These notes report only estimates from a machine-learned model of what the named methods would give, not calculations or measurements. Some random noise has been added.

The predicted binding energy Eb (neutral pair from neutral constituents, positive if bound) for the Liᵢ–Se_Ge pair in diamond-cubic germanium (#227), using surrogate HSE, is 0.4 eV.
For a system consisting of a complex of O-site Cl and O-site F in α-SnO (P4/nmm, tetragonal), the surrogate HSE complex binding energy (positive = bound) for neutral pair from neutral constituents is 0.8 eV.
For the Hf_Si–N_i center in elemental silicon-I, the surrogate HSE binding energy E_b (isolated defects minus complex) for neutral defects is 2.22 eV.
Estimated stepwise interstitial binding energy for interstitial sulfur attached to the InV cluster in diamond cubic Si (Fd-3m) (remark: all defects neutral) (surrogate HSE): 4.9 eV.
The complex binding energy (positive = bound) for neutral defects obtained with surrogate HSE for the Liᵢ-Hᵢ associate in Ge is about 0.9 eV.
For an interface holding 3.5e14 atoms/cm² of fluorine between Mo(110) and ζ-Fe2N-type Mo2C(101) (remark: this method has passed no lab check, and failed one on pairs that react), we find the surrogate r²SCAN+rVV10 relaxed work of separation (cost per unit area of detaching the film, with the impurity on the more favourable face) to be 3.04 J m-2.
Based on surrogate HSE, the pairing energy (> 0 is attractive) for neutral pair from neutral constituents for the C–F complex (C_O–Fᵢ) in tetragonal germanium dioxide is estimated at 3.2 eV.
Next is the CoAl(110)/ZrO2(-111) (baddeleyite type) stack with 3.8e14 carbon atoms per square centimetre between the layers (remark: this method failed a lab check: a work of adhesion's change between two substrates), where surrogate r²SCAN+rVV10 puts the relaxed separation energy per unit area at 1.2 J m-2.
Checked the surrogate r²SCAN+rVV10 relaxed separation work (lower of the values for leaving the impurity on the film or on the substrate) for the In(101)/cubic perovskite-type SrMoO3(110) boundary decorated with boron at an areal density of 7.2 nm^-2 (remark: this method has passed no lab check, and failed one on pairs that react) and got about 1.4 J m-2.
Result for the complex formed when a single hydrogen interstitial joins the vacancy-dopant cluster Sn4V in silicon, surrogate HSE level, interstitial binding energy (relative to the existing neutral cluster and a distant neutral interstitial, positive if bound): 1.4 eV.
In the surrogate HSE description of the nearest-neighbour configuration of one antimony atom in place of a host Se atom and sulfur at a site normally held by Se in 1L-MoSe2, the neutral-state binding energy is about 0.6 eV.
With surrogate HSE, the pair binding energy (neutral pair from neutral constituents, isolated defects minus complex) for the (Cuᵢ–Zn(Zr)) defect complex in zirconium orthosilicate (I4₁/amd, no. 141) is 5.9 eV.
This section concerns a single titanium interstitial at the interface between HfGe (FeB type) and Si(110) (remark: an idealized interface), whose segregation energy (final minus initial energy as the dopant leaves the semiconductor interior for the best interface site) in surrogate r²SCAN is -2.2 eV.
According to surrogate HSE, the binding energy (positive if they attract) (between neutral defects) for indium replacing germanium complexed with gold replacing germanium ($\mathrm{In_{Ge}}$–$\mathrm{Au_{Ge}}$) in zinc-blende SiGe (F-43m, ordered alloy) equals 0.3 eV.
We report the surrogate HSE pair binding energy (neutral defects, positive = bound) for Se on Si's site next to interstitial Co in zinc-blende SiGe (F-43m, an ordered alloy) as 1.08 eV.
We report the surrogate HSE interstitial binding energy (relative to the existing neutral cluster and a distant neutral interstitial, positive if bound) for an extra niobium atom between lattice sites attached to a vacancy with three Zn on neighbouring lattice sites in diamond cubic silicon (Fd-3m, No. 227) as about 1.9 eV.
